# Learned estimates of DFT results for materials that may not exist (not simulated directly)

Au1 K1 S4 Sc5 Se1 (#38) was studied in ML-DFT (r2SCAN), where its ħω_p equals 2.68 eV.

Within ML-r²SCAN+rVV10 with HSE06 band edges, a film of Ba$_2$PCl(10-14) (R-3m) on Cu$_3$NbS$_4$(110) (P-43m) is found to have a barrier height for holes going from Ba$_2$PCl to Cu$_3$NbS$_4$ of 1.15 eV.

As8 Ga4 La1 Y3 (#122) was studied in ML-DFT (r2SCAN), where its ε$_∞$ equals 15.3.

Ag4 Al2 Zn5 (#10) was studied in ML-DFT (r2SCAN), where its ħω_p equals 6.12 eV.